Surrogate-model predictions

| compound | case | functional | binding energy (positive if they attract) (between neutral defects) [eV] |
|---|---|---|---|
| c-BN | interstitial hydrogen next to a niobium atom occupying a boron lattice site | estimated HSE | 2.44 |